ML-r2SCAN predicts that Si(100) with an ErSb overlayer, with Ag segregation has an interfacial energy σ of 1.07 J m⁻².
ML-r2SCAN gives Y on c-BN(110) an interfacial energy σ of 1.04 J m⁻².
ML-r2SCAN predicts that CdZnTe2(001) with an Ir overlayer has an interfacial energy σ of 1.42 J m⁻².
ML-r2SCAN predicts that ZnO(10-10) with a Hf5Sn3 overlayer has an interfacial energy σ of -2.36 J m⁻².
ML-r2SCAN gives WIr3 on InGaP2(110) an interfacial energy σ of 1.09 J m⁻².
ML-r2SCAN gives 6H-SiC(0001) with a TiAl3 overlayer an interfacial energy σ of 1.64 J m⁻².
ML-r2SCAN gives ZnO(0001) with a Mo5Si3 overlayer an interfacial energy σ of 1.05 J m⁻².
ML-r2SCAN gives PdSb2 on InAlAs2(001) an interfacial energy σ of 0.87 J m⁻².